Approximate values from a learned model for possibly hypothetical materials.

With ML-r²SCAN, from the Fermi surface, we obtain for V2Se (P4/nmm) a mean free-carrier plasma frequency ω_pl of 1.97 eV.

With ML-r²SCAN+rVV10 with HSE06 band edges, we obtain for X1-La2SiO5(100) with a tetragonal AlInP2(100) [zincblende (110)] overlayer a valence band offset E_v(film) − E_v(substrate) of 2.79 eV.

With an ML model of a dielectric-dependent hybrid with spin–orbit coupling, we obtain for the BaZr0.5Sn0.5O3/K0.5Na0.5NbO3 heterojunction, strained to BaZr0.75Ti0.25O3 (001) (remark: this method failed a lab check) a valence band offset E_v(first layer) − E_v(second layer) of -0.72 eV.

Calculations on the SiGe (Ge fraction 0.1875)/GaAsP (P fraction 0.5625) heterojunction, strained to Si (001) with ML-HSE06 with spin–orbit coupling (remark: this method failed a lab check) yield a valence band offset E_v(first layer) − E_v(second layer) of -0.01 eV.